Estimates for ideal, clean interfaces

According to estimated r2SCAN+rVV10, R3̄m NaInS₂(101̄4) with a F4̄3m YNiBi(110) overlayer has an interfacial work of separation of 1.01 J/m².